Surrogate-model predictions

At the estimated r2SCAN+rVV10 level, the tetragonal Sn (100)/tetragonal K2MgH4 (001) interface (remark: this method failed a lab check: work of separation) shows a work of separation of 0.37 J m-2.
According to estimated r2SCAN+rVV10, the rhombohedral MoB2 (10-14)/TiSi2-type RuAl2 (001) interface (remark: this method failed a lab check: work of separation) has a work of separation of 3.12 J m-2.
At the estimated r2SCAN+rVV10 level, the cubic FeCo (110)/tetragonal Bi2O2Se (103) interface (remark: this method failed a lab check: work of separation) shows a work of separation of 1.92 J m-2.
At the estimated r2SCAN+rVV10 level, the orthorhombic Cu2SnTe3 (121)/hexagonal Re (0001) interface shows a work of separation of 2.24 J m-2.
At the estimated r2SCAN+rVV10 level, Pbam Ru5Si3(010) on Fm-3m YH2(111) shows a work of separation of 2.58 J m-2.
According to estimated r2SCAN+rVV10, P63/mmc CuS(0001) on P63/mmc PtSn(10-10) has a work of separation of 1.21 J m-2.
According to estimated r2SCAN+rVV10, the cubic HfRu (100)/cubic CdTe (110) interface (remark: this method failed a lab check: work of separation) has a work of separation of 2.06 J m-2.
According to estimated r2SCAN+rVV10, the B2 VTc (110)/tetragonal Hf2Ge (211) interface has a work of separation of 4.27 J m-2.
According to estimated r2SCAN+rVV10, Fm-3m Pt(100) on Pna21 BiInO3(100) (remark: this method failed a lab check: work of separation) has a work of separation of 1.74 J m-2.
At the estimated r2SCAN+rVV10 level, R3m Ga3PO7(11-20) on Fm-3m BaSe(100) shows a work of separation of 1.67 J m-2.
At the estimated r2SCAN+rVV10 level, the NaCl-type LaBi (100)/cubic Ca3BiN (110) interface (remark: this method failed a lab check: work of separation) shows a work of separation of 0.62 J m-2.
According to estimated r2SCAN+rVV10, the cubic CdF2 (111)/trigonal SnS2 (0001) interface has a work of separation of 0.33 J m-2.
At the estimated r2SCAN+rVV10 level, the orthorhombic MoO3 (100)/zinc-blende BeTe (110) interface shows a work of separation of 0.79 J m-2.
According to estimated r2SCAN+rVV10, a Rh (111)/ZnGa2O4 (001) (spinel type) stack (remark: this method failed a lab check: a work of adhesion's change between two substrates) has a work of separation of 1.43 J m-2.
According to estimated r2SCAN+rVV10, Ce(111) on CoSi(001) (FeSi structure) (remark: this method has passed no lab check, and failed one on pairs that react) has a work of separation of 3.35 J m-2.
At the estimated r2SCAN+rVV10 level, the MAX-phase V2GaC (0001)/cubic Pd13Te3 (111) interface shows a work of separation of 4.01 J m-2.